Within ML-r2SCAN, the SnAl7Sr2(001) surface [P-4m2, #115] is found to have a surface energy of 0.81 J/m2.

Within ML-r2SCAN, the interface between crystalline La3NbN4 and a-Al2O3, with 2 interfacial O atoms per nm² (remark: a learned potential made the glass; this method failed a lab check) is found to have an effective work function of 3.42 eV.

Within ML-r2SCAN+rVV10, Si18H16F4N2 [P-1, #2] is found to have a hole mass of 1.43 m_e.

Within ML-PBEsol, TiHf2MgN4 [P-3m1, #164] is found to have a bulk modulus of 237 GPa.

Within ML-r2SCAN, the GaSc3B(110) surface [Pm-3m, #221] is found to have a work function of 2.74 eV.

A dilute Ti dopant in Y [Im-3m, #229] was studied in ML-r2SCAN, where its heat of solution from its element equals 0.76 eV.

Interstitial zinc (Zn_i) diffusion in Zn8TeS7 [F-43m, #216] (ion charge: 2, path: the easiest) was studied in ML-HSE06 on a learned potential's paths, where its migration barrier equals 0.59 eV.

Within an ML model of a dielectric-dependent hybrid + spin-orbit coupling, the interface of KTaO3 with PbSn0.5Ti0.5O3 (substrate: KTa0.5Nb0.5O3(001)) (remark: this method failed a lab check) is found to have a hole barrier from the first layer into the second of -0.94 eV.

Within ML-HSE06, Ga2Sc3K6SbSe12 [P-4, #81] is found to have a predicted band gap of 2.51 eV.

Within ML-r2SCAN, a TiP contact to GaAs(110) is found to have an interface energy of 1.27 J/m².

Within ML-r2SCAN+U+rVV10, WTi2Br12 [C2/m, #12] is found to have a predicted band gap of 1.10 eV.

The (011) surface of ScMn3Si [Cmcm] was studied in ML-RPBE, where its adsorption energy of H by RPBE equals -0.76 eV.

Within ML-r2SCAN, Ga21Rh10Y4 [C2/m, #12] is found to have a plasma frequency of 3.00 eV.

Within ML-HSE06, fluorine at the selenium position in CuLiSe2 [P21/c, #14] (remark: further charges may be stable) is found to have a transition level above valence band (+1/0) of 0.27 eV.

Within ML-r2SCAN, the AgHfY(130) surface [Cmcm, #63] is found to have a surface energy of 1.33 J/m2.

amorphous Ge57Nb43 oxide was studied in ML-r2SCAN (remark: a learned potential made the glass), where its static dielectric constant equals 10.3.